# ML estimates for materials that may not exist (not simulated directly)

Task: estimate the ML-r2SCAN+rVV10 with HSE06 band edges result for ML SnSe on a Cd(10-10) electrode (remark: this method failed a lab check).
Answer: electron barrier 0.65 eV